Crystal & Symmetry & System & Method & Remark & Result \\
\hline
Ba3Ca2Ti2Mo6O28 & P-1 & - & ML-HSE06 & - & predicted band gap 3.94 eV \\
crystalline Mo3HfC4 on amorphous HfO2 & - & - & ML-r2SCAN & a learned potential made the glass & work of separation with slabs frozen at the interface geometry 1.71 J/m^2 \\
K3OsO5 & P3121 & - & ML-HSE06 & - & predicted band gap 1.88 eV \\
monoclinic lithium bismuth telluride LiBi$_3$Te$_5$ & #12 & Te vacancy, under the most favorable growth conditions for the defect & ML-r2SCAN+rVV10 with HSE06 band edges & further charges may be stable & E$_{form}$ (E$_F$ at midgap) 0.93 eV \\
amorphous Sn$_{0.52}$Hf$_{0.31}$W$_{0.13}$In$_{0.04}$O$_x$ & - & - & ML-r2SCAN & a learned potential made the glass & ε$_s$ 15.5 \\
Y9Zn3Ga6Ag4Ir3 & P-62m & Ir migration by the interstitial mechanism, path: the easiest & ML-r2SCAN on a learned potential's paths & - & migration energy 0.91 eV \\
tetragonal BiOI(001) on top of tetragonal SrO$_2$(001) & - & - & ML-r2SCAN+rVV10 & this method failed a lab check & ideal work of separation (W$_{sep}$) 0.29 J/m^2 \\
monoclinic scandium gallium oxide ScGaO$_3$ & #15 & - & ML-r2SCAN+rVV10 & - & m$_e$* 0.48 m₀ \\
monolayer GeS on Ag(111) & - & - & ML-r2SCAN+rVV10 with HSE06 band edges & this method failed a lab check & n-type SBH 0.90 eV \\
orthorhombic barium chromium nitride Ba$_2$CrN$_3$ & #63 & - & ML-r2SCAN & - & G 34.9 GPa \\
LaTi4Se8 & R-3m & - & ML-r2SCAN & - & free-carrier plasma frequency 1.95 eV \\
Ag2HgSnTe2S2 & Cm, No. 8 & - & ML-HSE06 & - & high-frequency dielectric constant ε$_∞$ 9.1 \\
Cr(110)–single-layer phosphorene interface & - & - & ML-r2SCAN+rVV10 with HSE06 band edges & this method failed a lab check & n-type SBH 0.63 eV \\
triclinic Cs$_4$MnCdGe$_2$F$_{12}$ & #2 & temperature: 300 K & ML-r2SCAN+U & - & κ$_L$ (isotopically pure) 0.60 W m⁻¹ K⁻¹ \\
Si$_{0.21875}$Ge$_{0.6875}$Sn$_{0.09375}$/Ge$_{0.8125}$Si$_{0.1875}$ on AlAs(110) & - & - & ML-HSE06 with spin–orbit coupling & this method failed a lab check & valence band step from Si$_{0.1875}$Ge$_{0.8125}$ to Si$_{0.21875}$Ge$_{0.6875}$Sn$_{0.09375}$ 0.11 eV \\
triclinic Sn$_2$B$_2$O$_5$ & #1 & - & ML-r2SCAN & - & m$_h$* 1.88 m₀ \\